Machine-learning estimates, not calculations

According to ML-predicted r2SCAN+rVV10, a film of iridium(001) on tantalum disilicide (10−11) (C40 structure) (remark: this method has passed no lab check, and failed one on pairs that react) has a work of separation of 5.15 J/m².
At the ML-predicted r2SCAN+rVV10 level, a film of titanium(0001) on TiAl-terminated Ti3AlC(111) (antiperovskite structure) (remark: this method has passed no lab check, and failed one on pairs that react) shows a work of separation of 4.26 J/m².
According to ML-predicted r2SCAN+rVV10, Fm-3m AgCl(110) on P-3m1 SrMg2As2(0001) has a work of separation of 1.24 J/m².